These calculated values have been blurred a little, so none is exact

hexagonal La2O3 (P-3m1), complex of Hf at a site normally held by La and the Al-on-La substitution at nearest-neighbour separation
functional: approximate HSE06
remark: a level of Hf_La(0) may be missing
charge-conserving binding energy for Al_La(-1) + Hf_La(0) → Al_La–Hf_La(-1): 0.34 eV

wurtzite AlN, C in place of one N atom paired with Ti in place of one Al atom
functional: approximate HSE06
+1/0 ionization level above the VBM: 0.43 eV

HfO2 (Pca21), Mg_Hf-Ta_Hf pair
functional: approximate HSE06
pair binding energy at total charge -1: 0.71 eV

zircon-type HfSiO4, substitutional P on the Si site adjacent to the Si_Hf substitutional defect
functional: approximate HSE06
binding energy (positive if they attract) (P_Si(+1) + Si_Hf(0) → P_Si–Si_Hf(+1)): 0.59 eV

α-quartz SiO2, nearest-neighbour pair of As on the Si sublattice and Al occupying one Si site
functional: approximate HSE06
transition level above valence band (+1/0): 0.61 eV

germanium, extra, interstitial Li atom beside B substituting for Ge
functional: approximate HSE06
Fermi-level-dependent binding energy at the conduction band's bottom: 0.46 eV

3C-SiC (F-43m), nearest-neighbour configuration of the B-on-C substitution and B on the C sublattice
functional: approximate HSE06
binding energy (Fermi level at the conduction band's bottom): -0.55 eV

wurtzite GaN, 1NN complex of the C-on-N substitution with Li at a site normally held by Ga
functional: approximate HSE06
remark: C_N–Li_Ga(+5) can rearrange into a lower defect; C_N–Li_Ga(+5) may not be converged; C_N–Li_Ga can rearrange into a lower defect; the host may rearrange around C_N(+3)
binding energy of the complex formed via C_N(+3) + Li_Ga(+1) + h⁺ → C_N–Li_Ga(+5): 5.81 eV

zinc-blende AlAs, interstitially diffusing He in the 0 charge state
functional: approximate HSE06
migration barrier (in all three dimensions): 0.33 eV

ZnS, Co on interstitial sites with charge +2, zinc-blende, unpaired electrons: 3
functional: approximate HSE06
kinetic barrier to long-range diffusion (in all three dimensions): 0.51 eV

Si (Fd-3m), As substituting Si and migrating via a Si vacancy, q = -1, diamond-cubic, unpaired electrons: 2
functional: approximate r2SCAN
remark: If the spin changes on the way, to 0 unpaired electrons, the barrier in r2SCAN could be as low as 1.15 eV; If the spin changes on the way, to 0 unpaired electrons, the barrier in HSE06 could be as low as 1.19 eV
long-range migration barrier (in all three dimensions): 1.68 eV

α-Al2O3, vacant Al site and the N-on-O substitution side by side
functional: approximate HSE06
remark: N_O–v_Al can rearrange into a lower defect
distance of the -1/-3 level below the conduction band: 5.16 eV

beta-Ga2O3 (C2/m), substitutional Fe on the Ga site adjacent to the H interstitial
functional: approximate HSE06
binding energy evaluated at mid-gap: -0.03 eV

sphalerite ZnSe, vacant Zn site in the first coordination shell of the Zn monovacancy
functional: approximate HSE06
remark: v_Zn–v_Zn can rearrange into a lower defect
-2/-3 thermodynamic level (from VBM): 1.56 eV

C (Fd-3m), migration of interstitial copper, diamond-cubic, charge 0, unpaired electrons: 1
functional: approximate r2SCAN
energy barrier for diffusion (excluding formation) (in all three dimensions): 0.37 eV

m-ZrO2, Cl on O's site next to Sr on Zr's site
functional: approximate HSE06
remark: the host may rearrange around Sr_Zr(0)
binding energy (positive if they attract) (between neutral defects): 3.87 eV

zinc-blende CdTe, Ag on Cd's site next to a vacancy of Cd
functional: approximate HSE06
remark: Ag_Cd–v_Cd can rearrange into a lower defect
complex binding energy, Ag_Cd(-1) + v_Cd(-1) → Ag_Cd–v_Cd(-2): 0.22 eV

GaSb, +1 state of interstitial Co atoms, zinc-blende, unpaired electrons: 2
functional: approximate r2SCAN
remark: The search reached its limit of time before it had tried every likely hop, so a lower path is likelier than usual
migration barrier (in all three dimensions): 0.57 eV

Hf0.5Zr0.5O2 in hafnia's polar orthorhombic form, with Hf and Zr in alternate (001) planes, Ti replacing a Hf atom paired with a H atom at an interstitial site
functional: approximate HSE06
stabilization energy of the pair in Ti_Hf(-1) + H_i(+1) → Ti_Hf–H_i(0): 0.48 eV

wurtzite ZnO, nearest-neighbour configuration of substitutional N on the O site and substitutional Ga on the Zn site
functional: approximate HSE06
location of ε(+1/0) above the valence band edge: 0.31 eV

Si2N2O (Cmc21), C_N substitution next to nitrogen replacing an oxygen atom
functional: approximate HSE06
+1/0 charge-state transition energy above the VBM: 0.42 eV

cubic BN, N vacancy
functional: approximate HSE06
remark: v_N can rearrange into a lower defect
transition level above valence band (0/-1): 5.22 eV

ZrSiO4, interstitial Ru in the +1 charge state, zircon-type, unpaired electrons: 1
functional: approximate HSE06
remark: If the spin changes on the way, to 3 unpaired electrons, the barrier in r2SCAN could be as low as 1.00 eV; If the spin changes on the way, to 3 unpaired electrons, the barrier in HSE06 could be as low as 1.02 eV
kinetic barrier to long-range diffusion (at least along [0 0 1]): 1.52 eV

zinc-blende GaAs, substitutional Si on the Ga site and a single Ga vacancy on neighbouring sites
functional: approximate HSE06
remark: v_Ga can rearrange into a lower defect
binding energy (positive if they attract) (Si_Ga(+1) + v_Ga(-3) → Si_Ga–v_Ga(-2)): 0.89 eV